ML estimates for possibly hypothetical materials (not calculations):

## Li2Cu2MoO6 [C2/m, No. 12], (1 0 -1) facet, from the bulk band edges
ML-r²SCAN results
ionization energy: 5.91 eV

## MgSe1−xTex (x = 0.8125)/Hg0.3125Cd0.4375Mg0.25Te interface, (001) orientation, at the in-plane lattice constant of Zn0.3125Mg0.6875Te
ML-HSE06 with spin–orbit coupling results
remark: this method failed a lab check
band offset VBM(MgSe0.1875Te0.8125) − VBM(Hg0.3125Cd0.4375Mg0.25Te): -0.82 eV

## Sr3MoO6 [R-3, No. 148]
ML-r2SCAN+rVV10, without spin-orbit coupling, averaged at 300 K, over all directions results
mean hole effective mass m_h*: 6.1 m₀

## a-SiO2/(Ce,La)O_x/a-HfO2 (Ce:La = 50:50 in the interlayer)
ML-r²SCAN results
remark: a learned potential made the glass; this method failed a lab check; the HfO2 is largely crystalline
ΔV_T: -0.541 V

## Ag2CdSnTeSe3 [Cm, No. 8], vacancy on the Cd sublattice, in the growth that favours it most
ML-r2SCAN+rVV10 with HSE06 band edges results
remark: further charges may be stable
defect formation enthalpy with the Fermi energy at midgap: 1.20 eV

## gallium nitride (10−10) (wurtzite type) with a cadmium(0001) overlayer
ML-r2SCAN+rVV10 results
remark: this method failed a lab check
ideal work of separation (W_sep): 1.10 J m⁻²

## YSc3Se6 [P2_1/m, No. 11], Cl substituting for Se, in the growth that favours it most
ML-r2SCAN with HSE06 band edges results
remark: further charges may be stable
defect formation enthalpy with the Fermi energy at midgap: -0.50 eV

## Ca2Mg2InCo5 [Cmce, No. 64]
ML-r²SCAN results
shear modulus G: 35.1 GPa